{"formula": "SrMn(SbO3)2", "sg": "C2/c", "xc": "ML-HSE06", "electronic polarisability [Å³ per formula unit]": 18.3}